Estimates for ideal, clean interfaces

crystal  functional  remark  interfacial work of separation [J m-2]
P6/mmm SrAg5(0001) on I-42d SiO2(101)  surrogate r2SCAN+rVV10  this method failed a lab check: work of separation  2.2
ZrC(100) covered by PtSi(101)  surrogate r2SCAN+rVV10  -  2.6